Estimates, from a fitted model

Columns: ML-estimated low-frequency dielectric constant; ML-estimated melting point [K]
O3SmTb | 22 2457
B0.04Sm0.96TiVO6 | 21 1725
Li0.94Co0.5Mn0.5O2 | 14 1460
Ti0.9Sn0.1PbO3 | 130 1361
EuO3Se | 11 1274
Fe4O9Sr3 | 19 1789
ScCu1.2NbCd0.8O6 | 24 1755
Na3LiO2 | 9 1212